Neural-network predictions for real and hypothetical materials (not first-principles results).

a-HfSiO4/Sn interface | ML-r2SCAN (remark: a learned potential made the glass; this method failed a lab check) | effective work function: 4.39 eV
a-ZrO2/CaSi3 interface | ML-r2SCAN (remark: a learned potential made the glass; this method failed a lab check) | effective work function: 3.58 eV
a-ZrO2/Pt3Sn interface | ML-r2SCAN (remark: a learned potential made the glass; this method failed a lab check) | effective work function: 4.78 eV
AlBe on amorphous HfO2 | ML-r2SCAN (remark: a learned potential made the glass; this method failed a lab check) | effective work function: 3.46 eV
a-Al2O3/Os3Hf interface | ML-r2SCAN (remark: a learned potential made the glass; this method failed a lab check) | effective work function: 4.13 eV
a-Al2O3/crystalline V3MoN4 interface | ML-r2SCAN (remark: a learned potential made the glass; this method failed a lab check) | effective work function: 3.81 eV
Co3W on amorphous SiO2 | ML-r2SCAN (remark: a learned potential made the glass; this method failed a lab check) | effective work function: 4.26 eV
largely disordered Re on amorphous HfO2 with 7 O/nm² between them | ML-r2SCAN (remark: a learned potential made the glass; this method failed a lab check) | effective work function: 4.91 eV
a-Al2O3/Mn3Pt interface, with 7 O/nm² at the interface | ML-r2SCAN (remark: a learned potential made the glass; this method failed a lab check) | effective work function: 5.58 eV
a-SiO2/Pt3Cu interface | ML-r2SCAN (remark: a learned potential made the glass; this method failed a lab check) | effective work function: 4.94 eV
a-Al2O3/crystalline RuW interface | ML-r2SCAN (remark: a learned potential made the glass; this method failed a lab check) | effective work function: 4.51 eV
a-SiO2/Zr3Ni interface | ML-r2SCAN (remark: a learned potential made the glass; this method failed a lab check) | effective work function: 3.61 eV